Surrogate-model predictions

Within estimated r²SCAN+rVV10, the Pnma Bi<sub>2</sub>S<sub>3</sub>(100)/Fm-3m Rb<sub>2</sub>S(110) interface is found to have a work of separation per unit area of 0.5 J/m^2.
Within estimated r²SCAN+rVV10, P42/nmc Nb4O5(101) on P63/mmc Tc(10-10) is found to have a work of separation per unit area of 2.77 J/m^2.
the R-3m BaTiF<sub>6</sub>(10-10)/P6<sub>3</sub>mc CdSe(11-20) interface was studied in estimated r²SCAN+rVV10, where its work of separation per unit area equals 0.3 J/m^2.
Within estimated r²SCAN+rVV10, P63/mmc Tl(10-10) on Cmcm V2B3(010) is found to have a work of separation per unit area of 2.27 J/m^2.
the P-3m1 Ti<sub>2</sub>O(01-11)/Cmc2<sub>1</sub> HfGeTe<sub>4</sub>(010) interface was studied in estimated r²SCAN+rVV10 (remark: this method failed a lab check: work of separation), where its work of separation per unit area equals 1.26 J/m^2.
the P4/nmm PrOBr(001)/P6<sub>3</sub>/mmc SrIn<sub>2</sub>P<sub>2</sub>(0001) interface was studied in estimated r²SCAN+rVV10, where its work of separation per unit area equals 0.45 J/m^2.
Within estimated r²SCAN+rVV10, the F-43m InP(100)/R-3m KSmS<sub>2</sub>(10-14) interface is found to have a work of separation per unit area of 0.73 J/m^2.
the Pm-3m Ni<sub>3</sub>Ge(111)/Ima2 Ba<sub>2</sub>In<sub>2</sub>O<sub>5</sub>(100) interface was studied in estimated r²SCAN+rVV10 (remark: this method failed a lab check: work of separation), where its work of separation per unit area equals 1.86 J/m^2.
Within estimated r²SCAN+rVV10, the P6<sub>3</sub>/mmc Ti<sub>2</sub>AlN(0001)/R-3m Ti<sub>5</sub>Al<sub>2</sub>C<sub>3</sub>(0001) interface is found to have a work of separation per unit area of 4.79 J/m^2.
Within estimated r²SCAN+rVV10, the I4/mmm Pt<sub>2</sub>Si(101)/Pna2<sub>1</sub> BeSiN<sub>2</sub>(010) interface (remark: this method failed a lab check: work of separation) is found to have a work of separation per unit area of 1.77 J/m^2.
Cmcm ScGe(001) on I4/mmm NbPd3(001) was studied in estimated r²SCAN+rVV10, where its work of separation per unit area equals 3.36 J/m^2.
the Fm-3m Cu(110)/Pm-3m HoTl(110) interface was studied in estimated r²SCAN+rVV10, where its work of separation per unit area equals 2.72 J/m^2.
Within estimated r²SCAN+rVV10, the Pnma GeSe(001)/R-3c LaAlO<sub>3</sub>(10-14) interface is found to have a work of separation per unit area of 0.67 J/m^2.
the R-3m CuCrO<sub>2</sub>(1-102)/I-42d AgAlS<sub>2</sub>(101) interface was studied in estimated r²SCAN+rVV10, where its work of separation per unit area equals 1.43 J/m^2.
the Fm-3m Co(110)/P4/mbm V<sub>3</sub>B<sub>2</sub>(110) interface was studied in estimated r²SCAN+rVV10, where its work of separation per unit area equals 4.93 J/m^2.
CuZn(110) on LaAlO3(11−20) (rhombohedral perovskite structure) was studied in estimated r²SCAN+rVV10 (remark: this method failed a lab check: a work of adhesion's change between two substrates), where its interface separation energy equals 1.1 J/m^2.